Formula, Symmetry, Functional, Ranganathan–Ostoja-Starzewski anisotropy index
Zn5AuCa6, "Cmmm, No. 65", ML-DFT (r2SCAN), 0.4
CuNi3Ca2, "R-3m, No. 166", ML-DFT (r2SCAN), 0.24
Sc5Al7Co2Re4, Pmmn, ML-DFT (r2SCAN), 0.25
Ti4CsS8, "R-3m, No. 166", ML-DFT (r2SCAN), 4
Ir6PtSb, Pm-3, ML-DFT (r2SCAN), 0.22
Ir2Sc12Se5Br5, "C2/m, No. 12", ML-r2SCAN+rVV10, 0.5
Zn3MoAg4, "P4/mmm, No. 123", ML-DFT (r2SCAN), 2.5
AgMgYSi, "F-43m, No. 216", ML-DFT (r2SCAN), 0.4
Ga2In2La, "I4/mmm, No. 139", ML-DFT (r2SCAN), 1.2
Bi2Ru2O7, Fd-3m, ML-DFT (r2SCAN), 0.03
Au6GaSi2, "Pmmm, No. 47", ML-DFT (r2SCAN), 3
Sn2Zn3FeZr3, "P-62m, No. 189", ML-DFT (r2SCAN), 0.6
AgCaP, "P6_3/mmc, No. 194", ML-r2SCAN+rVV10, 0.8
Bi9In8CdSb, "P-3, No. 147", ML-DFT (r2SCAN), 1.5
Pd2Ca6Si, "P-62m, No. 189", ML-DFT (r2SCAN), 0.7
GdAs3O9, "C222_1, No. 20", ML-DFT (r2SCAN), 1.0